{"formula": "Zn2GaAsS2", "sg": "Cmc21, no. 36", "case": "(021) surface plane", "xc": "ML-BEEF-vdW, on RPBE's structures", "E_ads of CO (BEEF-vdW) [eV]": -0.28}
{"formula": "PdIrO4", "sg": "Cmmm", "case": "(010) surface", "xc": "ML-RPBE", "RPBE adsorption energy of N [eV]": 2.01}
{"formula": "Ti4Cr2B5", "sg": "Ibam", "case": "(110) surface", "xc": "an ML model of the study of adsorption in HSE06 (starting from r2SCAN's structures)", "hybrid-DFT (HSE06) adsorption energy for *S [eV]": -3.41}
{"formula": "CaLa3CdB15O29", "sg": "C2", "case": "(10-1) surface", "xc": "ML-RPBE", "E_ads of OOH (RPBE) [eV]": 4.28}
{"formula": "Cu8Ni7Ru2Rh7In8", "sg": "P-4m2", "case": "(100) surface", "xc": "ML-r2SCAN", "CO adsorption energy (r2SCAN) [eV]": -2.32}
{"formula": "ThNi2Ge2", "sg": "I4/mmm", "case": "(105) surface", "xc": "ML-RPBE", "RPBE adsorption energy of N [eV]": -0.79}
{"formula": "Ag3NbO4", "sg": "P-1, no. 2", "case": "(111) surface plane", "xc": "ML-RPBE", "E_ads of CO (RPBE) [eV]": -0.74}
{"formula": "La8MgCo4", "sg": "C2/m, no. 12", "case": "(100) surface plane", "xc": "ML-RPBE", "RPBE adsorption energy of H [eV]": -0.65}
{"formula": "TiAuGa2", "sg": "P4/mmm, no. 123", "case": "(111) surface plane", "xc": "ML-r2SCAN", "OH adsorption energy (r2SCAN) [eV]": -1.21}
{"formula": "Li8Sc12In3Ga", "sg": "P1, no. 1", "case": "(110) surface plane", "xc": "ML-RPBE", "RPBE adsorption energy of H [eV]": -0.94}
{"formula": "Zn2SeS", "sg": "Cm, no. 8", "case": "(010) surface plane", "xc": "an ML model of the study of adsorption in HSE06+D4 (starting from r2SCAN+rVV10's structures)", "E_ads(S) from HSE06+D4 [eV]": 0.86}
{"formula": "CaYMgIn", "sg": "F-43m, no. 216", "case": "(110) surface plane", "xc": "an ML model of the study of adsorption in HSE06+D4 (starting from r2SCAN's structures)", "E_ads(H) from HSE06+D4 [eV]": -1.05}
{"formula": "Cu3MgO4", "sg": "I-42m, no. 121", "case": "(001) surface plane", "xc": "an ML model of the study of adsorption in HSE06 (starting from r2SCAN's structures)", "hybrid-DFT (HSE06) adsorption energy for *H [eV]": -1.01}
{"formula": "ZrTa2N", "sg": "Cmmm", "case": "(100) surface", "xc": "ML-r2SCAN", "F adsorption energy (r2SCAN) [eV]": -2.57}
{"formula": "yttrium nickelate (YNiO3)", "sg": "R-3c, no. 167", "case": "(10-14) surface plane", "xc": "ML-r2SCAN", "NH3 adsorption energy (r2SCAN) [eV]": -1.38}
{"formula": "PtPdGa", "sg": "Pnma, no. 62", "case": "(013) surface plane", "xc": "ML-RPBE", "RPBE adsorption energy of C [eV]": 3.00}
{"formula": "Pd3K2S2", "sg": "R-3m", "case": "(0001) surface", "xc": "ML-r2SCAN", "H adsorption energy (r2SCAN) [eV]": 0.04}
{"formula": "Co2Ga2Ge", "sg": "P-3m1, no. 164", "case": "(0001) surface plane", "xc": "ML-RPBE", "E_ads of CH3 (RPBE) [eV]": 0.70}
{"formula": "BAc3Sb4", "sg": "I-42m, no. 121", "case": "(102) surface plane", "xc": "ML-RPBE", "RPBE adsorption energy of H [eV]": -0.27}
{"formula": "Ag2HgSnTe4", "sg": "I-42m, no. 121", "case": "(110) surface plane", "xc": "an ML model of the study of adsorption in HSE06+D4 (starting from r2SCAN's structures)", "E_ads(H) from HSE06+D4 [eV]": 0.35}
{"formula": "titanium diantimonide (TiSb2)", "sg": "I4/mcm, no. 140", "case": "(001) surface plane", "xc": "ML-r2SCAN", "O adsorption energy (r2SCAN) [eV]": -1.19}
{"formula": "BaIr3Au2", "sg": "P6/mmm, no. 191", "case": "(10-11) surface plane", "xc": "ML-RPBE", "E_ads of CO (RPBE) [eV]": -2.34}
{"formula": "Ni2Ge3", "sg": "R-3c, no. 167", "case": "(10-10) surface plane", "xc": "an ML model of the study of adsorption in HSE06+D4 (starting from r2SCAN's structures)", "E_ads(O) from HSE06+D4 [eV]": 0.59}
{"formula": "YZrGe", "sg": "I4/mmm", "case": "(001) surface", "xc": "ML-r2SCAN", "H adsorption energy (r2SCAN) [eV]": -0.30}